Estimates for ideal, clean interfaces

Task: estimate the estimated r2SCAN+rVV10 result for hexagonal Ru(0001)/tetragonal Pt2Si(112).
Answer: work of separation per unit area 3.89 J/m²

Task: estimate the estimated r2SCAN+rVV10 result for trigonal PdTe2(0001)/hexagonal Re(10-10).
Answer: work of separation per unit area 2.45 J/m²

Q: What does estimated r2SCAN+rVV10 give for cubic Fe4N(110)/cubic LiZn(110)?
A: The work of separation per unit area is 2.34 J/m².

Q: What does estimated r2SCAN+rVV10 give for orthorhombic PtGe2(101)/hexagonal Be(10-11)?
A: The work of separation per unit area is 2.6 J/m².

Q: What does estimated r2SCAN+rVV10 give for cubic ThRh3(100)/cubic SrZrO3(100) (remark: this method failed a lab check: work of separation)?
A: The work of separation per unit area is 2.16 J/m².

Q: What does estimated r2SCAN+rVV10 give for cubic PaAs(100)/cubic ZnTe(100) (remark: this method failed a lab check: work of separation)?
A: The work of separation per unit area is 0.77 J/m².

Q: What does estimated r2SCAN+rVV10 give for I4/mcm Zr2Si(101) on C2/m In2Ge2O7(111) (remark: this method failed a lab check: work of separation)?
A: The work of separation per unit area is 3.31 J/m².

Q: What does estimated r2SCAN+rVV10 give for hexagonal ThNi2(0001)/rhombohedral NaScO2(0001) (remark: this method failed a lab check: work of separation)?
A: The work of separation per unit area is 0.67 J/m².

Q: What does estimated r2SCAN+rVV10 give for tetragonal PaAs2(001)/cubic InP(110) (remark: this method failed a lab check: work of separation)?
A: The work of separation per unit area is 1.1 J/m².

Q: What does estimated r2SCAN+rVV10 give for a film of Au(001) on Si-terminated RuSi(111) (remark: this method has passed no lab check, and failed one on pairs that react)?
A: The interface separation energy is 2.76 J/m².

Task: estimate the estimated r2SCAN+rVV10 result for cubic ScB12(111)/rhombohedral La2GeI2(0001) (remark: this method failed a lab check: work of separation).
Answer: work of separation per unit area 0.32 J/m²

Task: estimate the estimated r2SCAN+rVV10 result for tetragonal SnO2(100)/hexagonal GaS(0001).
Answer: work of separation per unit area 0.29 J/m²